Machine-learning estimates, not calculations

{"formula": "Pm-3m ThTe(111) on R-3 CaSnO3(0001)", "xc": "estimated r2SCAN+rVV10", "remark": "this method failed a lab check: work of separation", "work per unit area to separate the interface into two free surfaces [J/m2]": 1.96}
{"formula": "Sn(100) on top of corundum-structured In2O3(01−12)", "xc": "estimated r2SCAN+rVV10", "remark": "this method failed a lab check: a work of adhesion's change between two substrates", "reversible work per unit area to separate the interface into two free surfaces [J/m2]": 1.16}